Estimated by a model fitted to DFT

Calculations on N incorporated on the O sublattice adjacent to Mn in an interstitial position in cubic scandium oxide (space group Ia-3, #206) with surrogate hybrid DFT (HSE06) yield a complex binding energy (energy released on pairing) for neutral defects of 2.63 eV.

With ML-estimated hybrid DFT (HSE06), we obtain for Ca incorporated on the Hf sublattice adjacent to F in an interstitial position in HfO2 (hafnium oxide) (space group Pca21, #29) a complex binding energy (energy released on pairing) for Fermi level at the host's own trapped hole's level of 1.05 eV.